Neural-network predictions for possibly hypothetical materials (not calculations).

formula & symmetry & case & method & remark & result \\
\hline
Pd-Al compound PdAl & Pm-3m & one aluminum and one palladium atom with their lattice sites swapped, charge: 0 & ML-r²SCAN & - & energy cost of swapping two nearby atoms 2.11 eV \\
amorphous Ta57W36C7 oxide & - & - & ML-r²SCAN+rVV10 & a learned potential made the glass & energy of formation ΔE$_f$ -2.65 eV per atom \\
scandium copper germanide (Sc$_3$Cu$_3$Ge$_4$) & I-43d & - & ML-r²SCAN+rVV10 & - & formation energy from the elements -0.56 eV per atom \\
Sn(101)/ML phosphorene & - & - & ML-r²SCAN+rVV10 & - & unrelaxed work of separation W$_{sep}$ 0.45 J/m2 \\
Zr3GeN2 & P63/mmc & (10-12) surface & ML-r²SCAN & - & work function φ 3.39 eV \\
La$_2$GeO$_4$S & Pbcm & - & ML-r²SCAN & - & hole effective mass 1.15 mₑ \\
C dissolved in Ru at 850 K & - & - & ML-r²SCAN & - & free energy of grain boundary segregation -1.04 eV \\
silver bismuth scandium sulfide (Ag$_2$BiScS$_4$) & P-1 & - & ML-r²SCAN & - & formation energy from the elements -0.83 eV per atom \\